Calculated results with some random noise added

Compound & Space group & System & Method & Remark & Result \\
\hline
m-ZrO2 & - & Al on Zr's site next to Si on Zr's site & approximate HSE06 & - & binding energy (positive if they attract) (Al_Zr(-1) + Si_Zr(0) → Al_Zr–Si_Zr(-1)) 0.74 eV \\
diamond cubic Si & Fd-3m & nearest-neighbour pair of In occupying one Si site and the S_Si substitutional defect & approximate HSE06 & - & defect-pair binding energy for In_Si(-1) + S_Si(+2) → In_Si–S_Si(+1) 1.98 eV \\
wurtzite GaN & - & complex of N at an interstitial site and substitutional In on the Ga site at nearest-neighbour separation & approximate HSE06 & - & +1/0 thermodynamic level (from VBM) 1.35 eV \\
m-HfO2 & - & N on O's site next to S on O's site & approximate HSE06 & a level of N_O–S_O may be missing & +1/-1 level, VBM-referenced 2.64 eV \\
alpha-quartz SiO2 & P3221 & substitutional N on the O site and P on the Si sublattice side by side & approximate HSE06 & - & charge-neutral pair binding energy 5 eV \\
wurtzite ZnO & P63mc & N_O-Na_Zn pair & approximate HSE06 & - & CBM-referenced depth of ε(+2/-1) 1.69 eV \\
β-Ga2O3 & - & complex of Al substituting for Ga and a Zn_Ga substitution & approximate HSE06 & - & binding energy (positive if they attract) (Fermi level at mid-gap) 0.05 eV \\
HfZrO4 & Pc & Ti atom occupying a Hf site beside substitutional La on the Hf sublattice, an ordered alloy & approximate HSE06 & - & -1/-2 transition level relative to the CBM (downward) 1.78 eV \\